Machine-learning estimates, not calculations

wurtzite aluminum nitride, Li(Al)-Si(N); surrogate hybrid DFT (HSE06); binding energy of the complex (neutral pair from neutral constituents, positive = bound): 3.96 eV
monoclinic gallium(III) oxide, Cl(O)-Na(Ga); ML-hybrid DFT (HSE06) (remark: shallow levels aren't counted); transition level ε(2+/+) measured from the VBM: 0.35 eV
rutile germania, diffusion of interstitial chromium, q=+2; ML-predicted DFT (r2SCAN); migration barrier: 0.95 eV
monoclinic ZrO2 in P21/c, S on O's site next to interstitial vanadium (V, which isn't a vacancy); surrogate hybrid DFT (HSE06) (remark: shallow levels aren't counted); transition level ε(+/0) measured down from the CBM: 1.16 eV